Surrogate-model predictions

At the ML-HSE06 level, Zn on the Ga sublattice and the Y_Ga substitutional defect side by side in β-Ga2O3 shows a binding energy for all-neutral constituents of 0.09 eV.
At the estimated HSE06 level, the Li_Ga substitutional defect immediately neighbouring an extra H atom between lattice sites in zinc-blende GaAs shows a E_B (neutral) of 2.37 eV.
At the ML-HSE06 level, vacancy-mediated Na_Y (V_Y partner) carrying total charge -5 in bixbyite Y2O3 shows a migration barrier of 2.3 eV.
At the ML-HSE06 level, a single Li interstitial adjacent to substitutional Ta on the Zn site in wurtzite ZnO [P63mc] shows a fixed-charge binding energy for Ta_Zn(+2) + Li_i(+1) → Ta_Zn–Li_i(+3) of -0.96 eV.
At the ML-estimated HSE06 level, N substituting for O and a single Ag atom replacing Si side by side in α-quartz SiO2 [P3221] (remark: shallow levels aren't counted) shows a -1/-2 thermodynamic level (from VBM) of 4.29 eV.
At the ML-estimated HSE06 level, the nearest-neighbour pair of the Li interstitial and one Ca atom in place of a host Zr atom in monoclinic ZrO2 [P21/c] shows a binding energy (positive if they attract) (Ca_Zr(0) + Li_i(+1) → Ca_Zr–Li_i(+1)) of 0.32 eV.
At the ML-HSE06 level, a S atom occupying a C site next to a Cu_i interstitial in cubic diamond (C) shows a pair binding energy at total charge +3 of -2.4 eV.
At the ML-estimated r2SCAN level, the interstitial N atom in charge state +1 in zinc-blende ZnTe shows a migration barrier of 0.76 eV.
At the ML-HSE06 level, the B_Ti-V_O complex in anatase TiO2 [I41/amd] shows a binding energy (positive if they attract) (B_Ti(0) + v_O(+2) → B_Ti–v_O(+2)) of 0.75 eV.
At the surrogate HSE06 level, Ti in place of one Si atom beside Sc substituting for Si in β-Si3N4 [P63/m] (remark: shallow levels aren't counted) shows a -1/-2 level relative to the VBM of 4.25 eV.
At the ML-HSE06 level, a single I atom replacing S and the Cu_i defect on neighbouring sites in zinc-blende ZnS [F-43m] (remark: shallow levels aren't counted) shows a +2/0 level relative to the VBM of 2.35 eV.
According to ML-estimated HSE06, B substituting for Hf beside As replacing an O atom in HfZrO4 [Pc] (an ordered alloy) has a Fermi-level-dependent binding energy at mid-gap of 1.8 eV.
According to ML-predicted HSE06, Ti in place of one Ge atom next to Y replacing a Ge atom in alpha-quartz GeO2 [P3121] has a fixed-charge binding energy for Ti_Ge(0) + Y_Ge(-1) → Ti_Ge–Y_Ge(-1) of 0.14 eV.
At the surrogate HSE06 level, the Hf_Al-Sc_Al complex in rhombohedral LaAlO3 [R-3c] shows a binding energy for E_F pinned at the conduction band's bottom of 0.07 eV.
At the ML-estimated HSE06 level, As on O's site next to B on Hf's site in HfO2 [Pca21] shows a binding energy (positive if they attract) (As_O(+3) + B_Hf(-1) → As_O–B_Hf(+2)) of 3.76 eV.
At the ML-HSE06 level, the nearest-neighbour configuration of the P vacancy and a vacancy left by a missing P atom in zinc-blende GaP (remark: shallow levels aren't counted) shows a charge transition level (-2/-3) below the conduction band minimum of 0 eV.
At the ML-estimated HSE06 level, a nearest-neighbor pair of Cu on the C site and Ba on the C site in 3C-SiC (remark: shallow levels aren't counted) shows an energy of the +3/+2 transition above the valence band top of 0.03 eV.
According to surrogate HSE06, Ba on the Ga sublattice directly beside the C-on-N substitution in wurtzite GaN has a binding energy of the -2 complex of -1.06 eV.
At the ML-estimated HSE06 level, the F_N substitutional defect paired with one Cl atom in an interstitial position at nearest-neighbour distance in cubic BN shows a reaction energy gain for F_N(0) + Cl_i(0) → F_N–Cl_i(0) of 3.15 eV.
At the ML-HSE06 level, the 1NN complex of an interstitial Be atom with the Mg-on-Al substitution in alpha-Al2O3 [R-3c] shows a binding energy (positive if they attract) (Mg_Al(-1) + Be_i(0) → Mg_Al–Be_i(-1)) of 0.16 eV.
According to ML-HSE06, As on Ca's site next to Nb on Ca's site in CaF2 [Fm-3m] (remark: shallow levels aren't counted) has a CBM-referenced depth of ε(+4/+3) of 6.67 eV.
At the estimated HSE06 level, an Ag_La substitution paired with C at a La site in hexagonal La2O3 [P-3m1] shows a neutral binding energy of 4.46 eV.
According to ML-predicted HSE06, a nearest-neighbor pair of an In vacancy and Be in place of one In atom in bixbyite In2O3 has a binding energy with pair and constituents neutral of 1.2 eV.
At the surrogate HSE06 level, interstitial Cu beside interstitial Cl in diamond cubic Si shows a fixed-charge binding energy (q = +1) of 0.51 eV.
At the ML-HSE06 level, the +1 state of Ru in interstitial configuration in wurtzite BeO shows a rate-limiting migration barrier of 1.47 eV.
At the ML-r2SCAN level, vacancy-mediated niobium diffusion in Ir [Fm-3m] (fcc, on Ir's site, paired with a vacancy of Ir) shows a diffusion barrier of 2.48 eV.
At the ML-estimated HSE06 level, a nearest-neighbor pair of Nb substituting for Cd and In substituting for Cd in zinc-blende CdTe shows an energy lowering upon pairing, In_Cd(+1) + Nb_Cd(+1) → In_Cd–Nb_Cd(+2) of -0.18 eV.
According to ML-HSE06, the Be_Ge-Zn_Ge pair in diamond-cubic Ge [Fd-3m] (remark: shallow levels aren't counted) has a transition level above valence band (-3/-4) of 0.63 eV.
At the estimated HSE06 level, Si at a site normally held by Sc and the Te_O substitutional defect side by side in cubic Sc2O3 shows a pair binding energy (Si_Sc(-1) + Te_O(0) → Si_Sc–Te_O(-1)) of 1.47 eV.
According to estimated HSE06, a nearest-neighbor pair of a rhenium atom occupying a tungsten site and sodium substituting for tungsten in bulk 2H-WSe2 has a neutral complex dissociation energy of 1.61 eV.
According to surrogate HSE06, substitutional C on the Sr sublattice beside Be in place of one Ti atom in tetragonal SrTiO3 has an association energy for Be_Ti(-2) + C_Sr(-2) → Be_Ti–C_Sr(-4) of 0.1 eV.
According to surrogate HSE06, a nearest-neighbor pair of Sb on the Si site and Pd replacing a Si atom in SiGe, ordered as zinc blende (the real alloy is random) has a binding energy (positive if they attract) (Pd_Si(0) + Sb_Si(+1) → Pd_Si–Sb_Si(+1)) of 0.08 eV.